Estimated by a model fitted to DFT

According to surrogate r²SCAN+rVV10, P6₃/mmc WS₂(0001) deposited on R3̄m Sr₂NI(0001) has a work of separation (WoS) of 0.2 J/m2.

At the surrogate r²SCAN+rVV10 level, P4₁2₁2 SiO₂(001) deposited on Pbam Pb₃O₄(100) shows a work of separation (WoS) of 1.8 J/m2.

At the surrogate r²SCAN+rVV10 level, P6̄m2 TaN(112̄0) deposited on P4₂/mnm ZnF₂(100) (remark: this method failed a lab check: work of separation) shows a work of separation (WoS) of 2 J/m2.

At the surrogate r²SCAN+rVV10 level, Pn3̄m SiC₂N₄(100) deposited on F4̄3m ScAuSn(100) shows a work of separation (WoS) of 1.9 J/m2.